Predictions of a model fitted to DFT for real and hypothetical materials (not first-principles results):

Calculations on chromium-site arsenic (AsCr) in tetragonal CrAlZnS₄ [P4₁22] with ML-DD-RSH-CAM (remark: further charges may be stable) yield a transition level above valence band (0/-1) of 2.83 eV.
Calculations on cadmium-site tantalum (TaCd) in tetragonal CdGeAs₂ [I-42d] with ML-DD-RSH-CAM (remark: further charges may be stable) yield a transition level above valence band (0/-1) of 0.93 eV.
Calculations on Mn on B's site in Sm2B4O9 [P-1] with ML-HSE06 hybrid DFT (remark: further charges may be stable; 4f levels left out) yield a transition level above valence band (0/-1) of 2.92 eV.
With ML-DD-RSH-CAM, we obtain for zinc-site lithium (LiZn) in rhombohedral ZnMgSeS [R3m] (remark: further charges may be stable) a transition level above valence band (0/-1) of 0.65 eV.
With ML-HSE06 hybrid DFT, we obtain for oxygen-site fluorine (FO) in orthorhombic MgSiO₃ [Pbca] (remark: further charges may be stable) a transition level above valence band (0/-1) of 5.95 eV.
With ML-HSE06 hybrid DFT, we obtain for tin-site indium (InSn) in tetragonal SnZn₂SiP₄ [I-4] (remark: further charges may be stable) a transition level above valence band (0/-1) of 0.03 eV.
Calculations on thorium-site manganese (MnTh) in β-ThCl₄ with ML-r2SCAN+rVV10 with HSE06 band edges (remark: further charges may be stable) yield a transition level above valence band (0/-1) of 1.55 eV.
With ML-HSE06 hybrid DFT, we obtain for hafnium-site vanadium in monoclinic SnHf₃O₈ [P2] (remark: further charges may be stable) a transition level above valence band (0/-1) of 2.94 eV.
Calculations on niobium-site vanadium in monoclinic NbCoO₄ [C2/m] with ML-HSE06 hybrid DFT (remark: further charges may be stable) yield a transition level above valence band (0/-1) of 2.21 eV.
With ML-HSE06 hybrid DFT, we obtain for a hydrogen interstitial defect (Hᵢ) in orthorhombic HfCs₂SeS₂ [Cmcm] (remark: further charges may be stable) a transition level above valence band (0/-1) of 2.02 eV.
With ML-HSE06 hybrid DFT, we obtain for oxygen-site fluorine (FO) in monoclinic TeSeO₄ [Cc] (remark: further charges may be stable) a transition level above valence band (0/-1) of 2.72 eV.
Calculations on calcium-site lithium (LiCa) in ekanite (ThCa₂Si₈O₂₀) with ML-HSE06 hybrid DFT (remark: further charges may be stable) yield a transition level above valence band (0/-1) of 1.16 eV.
Calculations on interstitial In in GaIn3N4 [Pm] with ML-r2SCAN with HSE06 band edges (remark: further charges may be stable) yield a transition level above valence band (0/-1) of 1.64 eV.
With ML-DD-RSH-CAM, we obtain for C on S's site in Cu2GaAlS4 [I-4] (remark: further charges may be stable) a transition level above valence band (0/-1) of 1.78 eV.
Calculations on Rb vacancy in RbTeS3 [P21/c] with ML-HSE06 hybrid DFT (remark: further charges may be stable) yield a transition level above valence band (0/-1) of 0.10 eV.
Calculations on tellurium-site nitrogen (NTe) in monoclinic Bi₂TeO₆ [P2₁/c] with ML-DD-RSH-CAM (remark: further charges may be stable) yield a transition level above valence band (0/-1) of 2.73 eV.
Calculations on sulfur-site arsenic (AsS) in orthorhombic Sn₂S₃ [Pnma] with ML-r2SCAN+rVV10 with HSE06 band edges (remark: further charges may be stable) yield a transition level above valence band (0/-1) of 0.33 eV.
Calculations on N on Fr's site in FrNiO2 [Cmce] with ML-r2SCAN+rVV10 with HSE06 band edges (remark: further charges may be stable) yield a transition level above valence band (0/-1) of 1.92 eV.
Calculations on arsenic-site silicon (SiAs) in monoclinic Sb₃AsP₂S₉ [P2₁/c] with ML-HSE06 hybrid DFT (remark: further charges may be stable) yield a transition level above valence band (0/-1) of 1.36 eV.
With ML-r2SCAN with HSE06 band edges, we obtain for strontium-site iron (FeSr) in monoclinic Sr₂SiO₄ [P2₁/c] (remark: further charges may be stable) a transition level above valence band (0/-1) of 4.44 eV.
With ML-r2SCAN with HSE06 band edges, we obtain for Tl vacancy in SrTlFeCoN3O8 [R3] (remark: further charges may be stable) a transition level above valence band (0/-1) of 0.96 eV.
With ML-HSE06 hybrid DFT, we obtain for oxygen-site nitrogen (NO) in trigonal HfSi₃O₈ [P3₁21] (remark: further charges may be stable) a transition level above valence band (0/-1) of 3.11 eV.
With ML-r2SCAN with HSE06 band edges, we obtain for praseodymium-site lithium (LiPr) in monoclinic ErPrS₃ [P2₁/m] (remark: further charges may be stable; 4f levels left out) a transition level above valence band (0/-1) of 0.29 eV.
Calculations on Co on Mo's site in Y2Mo3O12 [Pba2] with ML-HSE06 hybrid DFT (remark: further charges may be stable) yield a transition level above valence band (0/-1) of 1.73 eV.